Neural-network predictions for known or invented materials (not calculations).

| Compound | Method | Remark | Electron barrier from the first layer into the second [eV] |
|---|---|---|---|
| In$_{0.1875}$Al$_{0.8125}$As/In$_{0.625}$Ga$_{0.375}$P heterojunction on a (001) AlAs$_{0.4375}$P$_{0.5625}$ substrate | ML-HSE06 with spin–orbit coupling | this method failed a lab check | 0.06 |
| In$_{0.125}$Ga$_{0.875}$As/In$_{0.3125}$Al$_{0.125}$Ga$_{0.5625}$P heterojunction on a (001) GaAs substrate | ML-HSE06 with spin–orbit coupling | this method failed a lab check | 0.43 |
| Al0.8125Ga0.1875As0.875Sb0.125/GaAs0.75Sb0.25 on GaSb(001) | ML-HSE06 with spin–orbit coupling | this method failed a lab check | -0.54 |
| Si$_{0.96875}$Ge$_{0.03125}$/Si$_{0.75}$Ge$_{0.25}$ heterojunction on a (110) Si$_{0.25}$Ge$_{0.75}$ substrate | ML-HSE06 with spin–orbit coupling | this method failed a lab check | 0.14 |